crystal; symmetry; system; method; remark; result
Cr3Fe4WO18; I4/mcm; -; ML-r2SCAN+U and HSE06; -; static k value 14.1
hafnium aluminum oxide glass (Hf0.77Al0.23O1.885); -; -; ML-r2SCAN+rVV10; a learned potential made the glass; Young's modulus of elasticity 154 GPa
Ru (0001) coating on MgAl2O4 (001); -; -; ML-r2SCAN+rVV10; this method failed a lab check; work of separation W_sep 0.95 J/m²
Ni3HfRu4; I4/mmm; -; ML-DFT (r2SCAN); -; Drude plasma frequency 4.11 eV
Sr2NbAgO7; R-3; Nb_i; ML-r2SCAN with HSE06 band edges; further charges may be stable; (+/0) level relative to the valence band maximum 1.82 eV
Au (111) coating on NiSi (111); -; -; ML-r2SCAN+rVV10; this method failed a lab check; work of separation W_sep 2.46 J/m²
(110) Mg3Ga4 surface; Immm; -; ML-DFT (r2SCAN); -; surface formation energy 0.68 J/m²
KMnSe2; P21/m; -; ML-DFT (r2SCAN); -; bulk modulus K 30.9 GPa
Te3S7 glass; -; -; ML-DFT (r2SCAN); a learned potential made the glass; static relative permittivity ε_r 12.8
amorphous Ti44Nb34Ge22 oxide; -; -; ML-r2SCAN+rVV10; a learned potential made the glass; formation energy -2.78 eV atom⁻¹
C10H12N6O2; P21/c; -; ML-r2SCAN+rVV10; -; average electron effective mass 4.6 m0
LaNi2Al2; P4/nmm; -; ML-DFT (r2SCAN); -; Drude plasma frequency 4.06 eV
monolayer antimonene in contact with CoSi2 (110); -; -; ML-r2SCAN+rVV10; -; unrelaxed W_sep 1.36 J/m²
CdSnAsP; I212121; -; ML-r2SCAN+rVV10; -; average electron effective mass 0.052 m0
LiMnF5; Pmmn; -; ML-r2SCAN+U; -; estimated energy band gap 2.22 eV
(001) MgZrTa2O8 surface; C2/c; -; ML-r2SCAN+rVV10; -; surface formation energy 1.45 J/m²
Cs3K2CuSb2; R-3m; Vac_Cs, Δμ at the growth limit of lowest defect ΔH_f; ML-r2SCAN+rVV10 with HSE06 band edges; further charges may be stable; defect formation energy at mid-gap 0.30 eV
(210) V6SiP surface; Pm-3; -; ML-DFT (r2SCAN); -; work function φ 4.22 eV
Ga9Ge2Sb14As3; Amm2; -; ML-r2SCAN+rVV10; -; m_h 0.313 m0
(0001) B3Bi2O2Se4 surface; R-3m; -; ML-r2SCAN+rVV10; -; surface formation energy 0.14 J/m²
Ag3(PF6)Cl2; C2/m; calculated at 300 K; ML-DFT (r2SCAN); -; isotopically pure lattice thermal conductivity 0.55 W/m-K
Sc3CrCo2C2; P3m1; -; ML-DFT (r2SCAN); -; estimated energy band gap 0.00 eV
BaCoSe2; Pm; Co diffusion via vacancies, ion charge: 2, path: the easiest; ML-r2SCAN+rVV10 on a learned potential's paths; -; migration barrier 1.07 eV
FrCuThS3; Cmcm; (011) surface; ML-DFT (r2SCAN); -; surface formation energy 0.42 J/m²
Fr2NaYbF6; Fm-3m; -; ML-r2SCAN and HSE06; -; static k value 8.1
CoAs/ZnO (10-10) Schottky junction; -; -; ML-DFT (r2SCAN); -; interface energy 1.44 J/m²
scandium titanium lutetium tantalum oxide glass (Ti/(Sc+Ti+Lu+Ta) = 0.27, Lu/(Sc+Ti+Lu+Ta) = 0.2, Ta/(Sc+Ti+Lu+Ta) = 0.15); -; -; ML-r2SCAN+rVV10; a learned potential made the glass; ρ 5.86 g/cm3
Ca2Hf2In13Co4Pd12; P4/nmm; -; ML-DFT (r2SCAN); -; formation enthalpy -0.50 eV atom⁻¹
orthorhombic CaSO4 (010) on cubic BAs (110); -; -; ML-r2SCAN+rVV10 with HSE06 band edges; -; valence-band edge of CaSO4 above that of BAs -3.67 eV
Te-Se-Ta glass (23 at.% Se and 4 at.% Ta, balance Te); -; -; ML-r2SCAN with HSE06's shift; "a learned potential made the glass; this method failed a lab check"; estimated band gap energy by the Tauc method 0.60 eV
(111) LaMg3Al8SbRh6 surface; Fm-3m; -; ML-DFT (r2SCAN); -; surface formation energy 1.25 J/m²
monolayer PtTe2 in contact with Co (10-10); -; -; ML-r2SCAN+rVV10 with HSE06 band edges; this method failed a lab check; n-type SBH 0.95 eV